# Surrogate-model predictions for known or invented materials

PbTcCdRb6F14 (P-1, no. 2) | ML-r2SCAN meta-GGA | effective mass (holes) 34 m_e
Al4MgO7 (C2/c, no. 15) | ML-r2SCAN meta-GGA | effective mass (holes) 3.12 m_e
W2Si3As3S4 (P-6, no. 174), carriers: holes | ML-HSE06 with spin-orbit coupling where it matters, averaged at 300 K, over all directions | average hole effective mass (HSE06) 0.72 m_e
SnBa2S3F2 (Pnma, no. 62) | ML-r2SCAN meta-GGA | effective mass (holes) 2.41 m_e
AlY2NaS4Cl6 (Cc, no. 9) | ML-r2SCAN+rVV10 | effective mass (holes) 8.5 m_e
Zn3(BO3)2 (P-1) | ML-r2SCAN+rVV10 | effective mass (holes) 3.5 m_e
Mg4Cu2Ge3PbAu6S16 (P-42c) | ML-r2SCAN meta-GGA | effective mass (holes) 1.53 m_e
Sc4MnS7 (Cm, no. 8) | ML-r2SCAN meta-GGA | effective mass (holes) 1.99 m_e
Mg2SiSe4 (I-42m, no. 121) | ML-r2SCAN+rVV10 | effective mass (holes) 1.56 m_e
TlAg3PRhS4 (P2, no. 3) | ML-r2SCAN meta-GGA | effective mass (holes) 0.97 m_e
Sr3TiSbMo4O15 (C2, no. 5) | ML-r2SCAN+U | effective mass (holes) 5.5 m_e
MoHfTiO6 (P-31c, no. 163) | ML-r2SCAN+U | effective mass (holes) 3.4 m_e
Fe3Li4Na2K3Br18 (P-1, no. 2) | ML-r2SCAN+rVV10 | effective mass (holes) 6.5 m_e
Li4Pb12SiO16 (I-43m) | ML-r2SCAN meta-GGA | effective mass (holes) 3.09 m_e
W2Y2S9 (Pbcn, no. 60) | ML-r2SCAN meta-GGA | effective mass (holes) 1.92 m_e
C5H3Br2N (Pnma, no. 62) | ML-r2SCAN+rVV10 | effective mass (holes) 4.1 m_e
K4SnS4 (Pnma) | ML-r2SCAN+rVV10 | effective mass (holes) 4.7 m_e
ordered Cs0.5K1.5S (P-4m2, no. 115) | ML-r2SCAN+rVV10 | effective mass (holes) 4.1 m_e
AlKNa2As2 (Ibam, no. 72) | ML-r2SCAN+rVV10 | effective mass (holes) 1.06 m_e
Fe4Ge3F24 (R-3, no. 148) | ML-r2SCAN+U | effective mass (holes) 19.6 m_e
ordered In0.125Ga3.875Se3O3 (R3, no. 146) | ML-r2SCAN meta-GGA | effective mass (holes) 3.3 m_e
Al2Ti3Te6O3 (P212121, no. 19) | ML-r2SCAN meta-GGA | effective mass (holes) 0.63 m_e
H20NClO26 (R3m, no. 160) | ML-r2SCAN+rVV10 | effective mass (holes) 33 m_e
ZnGaAlTe3Se (P1) | ML-r2SCAN+rVV10 | effective mass (holes) 0.54 m_e
Rb2ZrI4Cl2 (C2/m) | ML-r2SCAN+rVV10 | effective mass (holes) 0.96 m_e
Cs3BiO (Pn-3) | ML-r2SCAN+rVV10 | effective mass (holes) 2.72 m_e
InSbSe (Pbam, no. 55) | ML-r2SCAN meta-GGA | effective mass (holes) 0.58 m_e
Sr2In2SeS4 (P-3m1) | ML-r2SCAN+rVV10 | effective mass (holes) 1.45 m_e
Ag3Te2HS4O10 (C2/m) | ML-r2SCAN meta-GGA | effective mass (holes) 2.70 m_e
CrYSr3O6 (R-3c, no. 167) | ML-r2SCAN meta-GGA | effective mass (holes) 13.8 m_e
SrSeS3 (P212121, no. 19) | ML-r2SCAN+rVV10 | effective mass (holes) 1.17 m_e
PdGaSeBr4Cl3 (C2/m, no. 12) | ML-r2SCAN+rVV10 | effective mass (holes) 3.3 m_e